Estimates, from a fitted model

Columns: ML-estimated bandgap [eV]; ML-estimated atomic volume Ω [Å³ per atom]; ML-estimated compression modulus [GPa]
SnRuSbO6 = 1.6 11.4 190
H4Ba3C4Cl4O4 = 5.6 16.6 28
Rb0.25Cs1.75ZrBr6 = 3.5 36 12
bromine(V) oxide = 3.8 15.9 17
Rb0.9Cs0.1ClO3 = 7.7 18.1 17
Pb3MgRbI6Cl3 = 2.7 36 18
Ga2YRb3Te6 = 1.5 37 18
Sc0.9Ta0.1O2 = 3.4 11.3 180